Every entry in this file is a machine-learned estimate of what the listed functional would return, not a calculated or measured result. Some random noise has been added.

For the E_bind (neutral defects, energy cost of separating the pair) of a missing oxygen atom next to a gold atom occupying an aluminum lattice site (v_{O}–Au_{Al}) in θ-Al2O3, ML-predicted DFT-HSE06 yields about 5.96 eV.
The ML-predicted DFT-HSE06 value of the binding energy (positive if they attract) (between neutral defects) for the Na_Ca–Sc_Ca center in calcium fluoride (CaF2) (Fm-3m) is about 7.1 eV.
ML-predicted DFT-HSE06 Eb (neutral defects, energy cost of separating the pair) for Ta on Ge's site next to interstitial Mo in diamond-cubic Ge (Fd-3m): 1.6 eV.
The entry for the CoSi2/Si(111) heterointerface hosting a single vanadium interstitial (remark: an idealized interface) records the ML-predicted DFT-r2SCAN solute segregation energy (energy with the dopant at its preferred interface site less that with it in the semiconductor) as -2.8 eV.
For the Zn(0001)/YF3(010) interface with S at a coverage of 0.20 ML (remark: not checked against measurements), the ML-predicted DFT-r2SCAN relaxed work of separation is 0.04 J m⁻².
According to ML-predicted DFT-HSE06, the pair binding energy for neutral defects (energy released on pairing) for Bi on In's site next to interstitial Zr in zinc-blende InP (F-43m) equals about 0.79 eV.
The ML-predicted DFT-HSE06 interstitial trapping energy (energy before capture minus energy after, neutral charge states throughout) for a single Ag interstitial attached to a vacancy with one B on neighbouring lattice sites in diamond-cubic germanium is about 3.9 eV.
ML-predicted DFT-r2SCAN | Zn at a site normally held by Si where a-Ta0.9Nb0.1O2.5 meets Si(100) (remark: an idealized interface; a learned potential made the glass) | best-site segregation energy (interface minus semiconductor interior) | about -0.1 eV
